compound & functional & remark & work of separation (WoS) [J m⁻²] \\
\hline
Co2MnSi(110)/Cu3TaS4(110) stack & ML-r²SCAN+rVV10 & this method failed a lab check & 1.53 \\
CaPdF6(01-12)/WSe2(0001) stack & ML-r²SCAN+rVV10 & this method failed a lab check & 0.27 \\
NaCl(100)/trigonal SiO2(01-11) stack, coincidence cell 4 & ML-r²SCAN+rVV10 & this method failed a lab check & 0.71 \\
CaWO4(001)/NaMgAs(001) stack & ML-r²SCAN+rVV10 & this method failed a lab check & 0.40 \\
Pd(111)/NaBr(100) stack & ML-r²SCAN+rVV10 & this method failed a lab check & 0.69 \\
P4/nmm SmSF(001) on C2/m Gd3BiO3(001) & ML-r²SCAN+rVV10 & this method failed a lab check & 0.96 \\
ZnTe(100)/BaAu2P4(111) stack & ML-r²SCAN+rVV10 & this method failed a lab check & 0.85 \\
In(101)/LaCd(111) stack & ML-r²SCAN+rVV10 & this method failed a lab check & 1.94 \\
CuScO2(11-20)/AgGaS2(101) stack & ML-r²SCAN+rVV10 & this method failed a lab check & 1.09 \\
V3Sb(110)/SnTe(110) stack & ML-r²SCAN+rVV10 & this method failed a lab check & 3.24 \\
Ti3AlC(111)/AlN(10-10) stack & ML-r²SCAN+rVV10 & this method failed a lab check & 3.22 \\
ScNi2(111)/MgO(100) stack & ML-r²SCAN+rVV10 & this method failed a lab check & 1.21 \\